Machine-learning estimates for materials that may not exist (not calculations)

compound; theory; remark; Schottky barrier to the conduction band [eV]
Al(111)/monolayer MoSi2N4 contact; ML-r2SCAN+rVV10 with HSE06 band edges; this method failed a lab check; 0.2
Sb(01-12)/monolayer BiOI contact; ML-r2SCAN+rVV10 with HSE06 band edges; this method failed a lab check; -0.3
Pt(110)/monolayer PtTe2 contact; ML-r2SCAN+rVV10 with HSE06 band edges; this method failed a lab check; 1.0
Fe(100)/monolayer WS2 contact; ML-r2SCAN+rVV10 with HSE06 band edges; this method failed a lab check; 0.5